At the ML-r2SCAN level, HfIr3 on SiGe(001) shows a γ_int of 0.23 J m⁻².
At the ML-r2SCAN level, Hf3Si2 on AlGaN2(000-1) shows a γ_int of 0.10 J m⁻².